Surrogate-model predictions

- ZrPtGe(001) (Pnma)/TiW(111) (Fd-3m) [bcc (111)] interface: ML-r2SCAN+rVV10 work of separation 4.66 J m-2
- Nb3Sn(110) (Pm-3n)/Sb2Te(0001) (P-3m1) interface: ML-r2SCAN+rVV10 work of separation 3.05 J m-2
- Cmcm Pd3S(110) on Pm-3m CoAl(110): ML-r2SCAN+rVV10 work of separation 3.12 J m-2
- Gd3BiO3(100) (C2/m)/SrSnO3(010) (Pnma) interface: ML-r2SCAN+rVV10 work of separation 2.05 J m-2